formula & method & remark & unrelaxed work of separation [J/m²] \\
\hline
crystalline Ti$_{3}$Nb/amorphous HfSiO$_{4}$ & ML-r²SCAN & a learned potential made the glass & 3.41 \\
Pd$_{3}$Mo/amorphous SiO$_{2}$ & ML-r²SCAN & a learned potential made the glass & 0.38 \\
crystalline Ti3TlN4/SiO2 stack & ML-r²SCAN & a learned potential made the glass & 0.62 \\
Sb3W on amorphous ZrO2 with 4.5 O/nm² between them & ML-r²SCAN & a learned potential made the glass & 1.80 \\
crystalline Ni3Ti on amorphous ZrO2 with 2 O/nm² between them & ML-r²SCAN & a learned potential made the glass & 3.93 \\
Zr3Mo on amorphous SiO2 & ML-r²SCAN & a learned potential made the glass & 2.97 \\
crystalline HfNbN$_{2}$/amorphous HfSiO$_{4}$ & ML-r²SCAN & a learned potential made the glass & 0.69 \\
Pb$_{3}$Tc/amorphous ZrO$_{2}$ & ML-r²SCAN & a learned potential made the glass & 0.26 \\